tetragonal La2Pd3PtGa4 (P-4m2, #115) | ML-r2SCAN | E_form -0.92 eV atom⁻¹
NbPdAl (P-62m) | ML-r2SCAN | estimated E_g 0.00 eV
rhombohedral In3Pt4 (R-3, #148), (11-20)-oriented surface | ML-r2SCAN | electron work function 4.59 eV
Tl(0001) on an YAlO3(100) (orthorhombic perovskite structure) substrate | ML-r2SCAN+rVV10 with HSE06 band edges | electron injection barrier 2.99 eV
AlAs0.6875Sb0.3125/In0.3125Al0.6875As0.9375Sb0.0625 on AlAs0.25Sb0.75(001) | ML-HSE06 with spin–orbit coupling (remark: this method failed a lab check) | electron barrier from AlAs0.6875Sb0.3125 into In0.3125Al0.6875As0.9375Sb0.0625 -0.09 eV
Cmcm Sr3Sn2O7(100) on P63/mmc MoSe2(0001) | ML-r2SCAN+rVV10 with HSE06 band edges | hole barrier from Sr3Sn2O7 into MoSe2 -0.51 eV
Si0.59375Ge0.40625/Si0.96875Ge0.03125 on Ge(001) | ML-HSE06 with spin–orbit coupling (remark: this method failed a lab check) | electron barrier from Si0.59375Ge0.40625 into Si0.96875Ge0.03125 -0.32 eV
hexagonal AgRh7 (P-6m2, #187), Rh vacancy diffusion, path: the easiest | ML-r2SCAN on a learned potential's paths | migration energy ΔE_m 1.49 eV
monoclinic Bi2WO6 (P2/c, #13) | ML-r2SCAN+U, with HSE06's ε∞ | ε_s 50.4
CdSe0.8125S0.1875/Cd0.9375Mg0.0625Se0.8125Te0.1875 heterojunction, strained to GaSb (110) | ML-HSE06 with spin–orbit coupling (remark: this method failed a lab check) | electron barrier from CdS0.1875Se0.8125 into Cd0.9375Mg0.0625Se0.8125Te0.1875 0.19 eV
tetragonal ScNbF7 (I-4m2, #119) | ML-r2SCAN | effective mass of electrons 4.8 m0
rhombohedral CaSe (R-3m, #166), Se-site vacancy | ML-HSE06 (remark: further charges may be stable) | transition level ε(0/−) measured from the VBM 3.35 eV
tetragonal Ho2Au2Sn (P42/mnm, #136) | ML-r2SCAN | E_form -0.93 eV atom⁻¹
rhombohedral TaSc2Be9 (R-3m, #166), (10-14)-oriented surface | ML-r2SCAN | specific surface energy 2.32 J/m2
hexagonal TmSn3Li2 (P-62m, #189), (11-22)-oriented surface | ML-r2SCAN | specific surface energy 0.61 J/m2
Ge0.59375Si0.40625/Sn0.125Ge0.875 heterojunction, strained to Si (001) | ML-HSE06 with spin–orbit coupling (remark: this method failed a lab check) | electron barrier from Si0.40625Ge0.59375 into Ge0.875Sn0.125 0.03 eV